| formula | space group | case | functional | remark | result |
|---|---|---|---|---|---|
| Ti3Sn2RuO12 | #8 | - | ML-r²SCAN | - | r2SCAN high-frequency relative permittivity 6.46 |
| Cs2PdSe2 | #63 | - | ML-r²SCAN and r²SCAN+rVV10 | - | clamped-ion dielectric permittivity ε(∞) 5.70 |
| MgNi5Al4(001) surface | #123 | - | ML-r²SCAN | - | work function φ 3.15 eV |
| K0.5Ag0.5TaO3/SrSn0.25Ti0.75O3 on PrScO3(001) | - | - | an ML model of a dielectric-dependent hybrid with spin–orbit coupling | this method failed a lab check | Ev(first layer) - Ev(second layer) 0.12 eV |
| Mn3PdPt12 | #123 | - | ML-r²SCAN | - | predicted E_gap 0.00 eV |
| Y8GeSi3Te4 | #166 | Y–Si exchange defect, charge: 0 | ML-r²SCAN+rVV10 | - | energy required to interchange two atoms on nearby lattice sites 5.30 eV |
| Be (0001) bonded to ZrSiO4 (101) | - | - | ML-r²SCAN+rVV10 with HSE06 band edges | - | electron injection barrier 3.11 eV |
| La5Te7(001) surface | #88 | - | ML-r²SCAN+rVV10 | - | surface energy 0.60 J/m^2 |